1. rhombohedral Sr$_{3}$CoInO$_{6}$(21-31) [R-3c, No. 167]: ML-r2SCAN ionization potential (IP) 3.90 eV
2. orthorhombic K$_{3}$Fe$_{2}$Se$_{4}$(001) [Pnma, No. 62]: ML-r2SCAN+rVV10 ionization potential (IP) 3.51 eV
3. WB2O6 [C2], (001) surface: ML-r2SCAN ionization potential (IP) 8.66 eV
4. NaInSnS4 [P21/c], (001) surface: ML-r2SCAN ionization potential (IP) 5.07 eV
5. SbGeSe [Pnna], (001) surface: ML-r2SCAN+rVV10 ionization potential (IP) 5.67 eV
6. orthorhombic Ba$_{2}$SeS(001) [Pmmn, No. 59]: ML-r2SCAN ionization potential (IP) 4.35 eV
7. triclinic Na$_{3}$W$_{3}$O$_{9}$(AsO$_{4}$) [P-1, No. 2], (01-1)-oriented surface: ML-r2SCAN ionization potential (IP) 7.22 eV
8. orthorhombic Sr$_{2}$BiVO$_{6}$(130) [Cmc2$_{1}$, No. 36]: ML-r2SCAN ionization potential (IP) 4.86 eV
9. monoclinic CuC$_{3}$O$_{5}$Cl$_{5}$(001) [P2$_{1}$/c, No. 14]: ML-r2SCAN ionization potential (IP) 7.26 eV
10. orthorhombic Cs$_{6}$K$_{3}$V$_{3}$Te$_{4}$S$_{8}$(010) [Pnma, No. 62]: ML-r2SCAN+rVV10 ionization potential (IP) 3.86 eV
11. rhombohedral KScTe$_{2}$(01-12) [R-3m, No. 166]: ML-r2SCAN ionization potential (IP) 4.59 eV
12. tetragonal Fr$_{3}$Hg$_{2}$I$_{2}$F$_{5}$(001) [I4/mmm, No. 139]: ML-r2SCAN ionization potential (IP) 5.44 eV
13. tetragonal MgSnS$_{2}$(102) [I-42d, No. 122]: ML-r2SCAN ionization potential (IP) 5.29 eV
14. orthorhombic Gd$_{2}$Zn$_{2}$O$_{5}$(001) [Pbcn, No. 60]: ML-r2SCAN ionization potential (IP) 5.37 eV
15. monoclinic Na$_{2}$Mn$_{2}$S$_{3}$(001) [C2/c, No. 15]: ML-r2SCAN ionization potential (IP) 4.05 eV
16. monoclinic Li$_{10}$Au$_{3}$Zn$_{4}$GaAl$_{2}$As$_{10}$(101) [C2, No. 5]: ML-r2SCAN ionization potential (IP) 4.16 eV
17. rhombohedral AlSiO(0001) [R-3m, No. 166]: ML-r2SCAN ionization potential (IP) 3.99 eV
18. AlAs [P63mc], (0001) surface: ML-r2SCAN+rVV10 ionization potential (IP) 5.58 eV
19. orthorhombic Zn$_{2}$GeO$_{4}$(111) [Fddd, No. 70]: ML-r2SCAN ionization potential (IP) 6.35 eV
20. orthorhombic Na$_{3}$Ag$_{4}$P$_{17}$(011) [P2$_{1}$2$_{1}$2$_{1}$, No. 19]: ML-r2SCAN ionization potential (IP) 4.59 eV
21. monoclinic NaGaH$_{3}$BP$_{2}$O$_{10}$(21-1) [C2/c, No. 15]: ML-r2SCAN ionization potential (IP) 7.30 eV
22. Ba2Ag2Cd2S5 [C2/m], (10-1) surface: ML-r2SCAN+rVV10 ionization potential (IP) 4.81 eV
23. CrOF4 [I4], (110) surface: ML-r2SCAN ionization potential (IP) 10.03 eV
24. monoclinic Mg$_{5}$CdS$_{6}$(20-1) [C2/m, No. 12]: ML-r2SCAN+rVV10 ionization potential (IP) 5.68 eV